Machine-learning estimates for materials that may not exist (not first-principles results)

Within ML-r2SCAN on a learned potential's paths, O migration by the vacancy mechanism in Ti7ZrO16 (I-4m2) (charge: -2, path: the easiest) is found to have a migration barrier of 0.70 eV.

Interstitial Al diffusion in Al₄NiRh₅ (P4/mmm) (path: the easiest) was studied in ML-r2SCAN on a learned potential's paths, where its migration barrier equals 1.05 eV.

Mg migration by the interstitial mechanism in MgSO3 (Pnma) (charge: 2, path: the easiest) was studied in ML-HSE06 on a learned potential's paths, where its migration barrier equals 0.54 eV.

Within ML-r2SCAN on a learned potential's paths, O vacancy diffusion in MgO₄RhZn (Imma) (path: the easiest) is found to have a migration barrier of 1.31 eV.

Within ML-r2SCAN on a learned potential's paths, Rh vacancy diffusion in MoPd₂Rh (R3m) (path: the easiest) is found to have a migration barrier of 1.64 eV.

Interstitial Mg diffusion in MgNiO₄Si (Pnma) (ion charge: 1, path: the easiest) was studied in ML-HSE06 on a learned potential's paths, where its migration barrier equals 0.87 eV.

Within ML-HSE06 on a learned potential's paths, Na vacancy diffusion in Fr₂I₃Na (P3̄m1) (ion charge: 1, path: the easiest) is found to have a migration barrier of 0.54 eV.

Within ML-r2SCAN+rVV10 on a learned potential's paths, Pa migration by the interstitial mechanism in Sr2PaP3 (C2/m) (charge: 2, path: the easiest) is found to have a migration barrier of 1.44 eV.

Ag vacancy diffusion in AgCd₁₄H₁₄N₅O₃ (P2/c) (ion charge: 1, path: the easiest) was studied in ML-r2SCAN+rVV10 on a learned potential's paths, where its migration barrier equals 1.38 eV.

Within ML-HSE06 on a learned potential's paths, interstitial Cr diffusion in Cr₃Na₃S₈Si (R3̄m) (ion charge: 1, path: the easiest) is found to have a migration barrier of 1.25 eV.

Interstitial Se diffusion in Pd₅Se₄ (I4/m) (path: the easiest) was studied in ML-r2SCAN on a learned potential's paths, where its migration barrier equals 0.45 eV.

Ca vacancy diffusion in Ca₂Hf₇O₁₆ (R3̄) (ion charge: 2, path: the easiest) was studied in ML-r2SCAN on a learned potential's paths, where its migration barrier equals 1.35 eV.